Estimates, from a fitted model

Table. ML-estimated direct band-gap energy [eV].
Lu8C3IO25 (space group P63): 4.6
GeS0.04Se0.96: 1.2
SrTmAgO3: 3.8
Co4P4I6O35: 2.9
Ba9As2Sn3: 0.25
Br0.03Zr0.97CoSb: 1.6
LaZnSiN3: 3.8
SnAuBr7: 1.6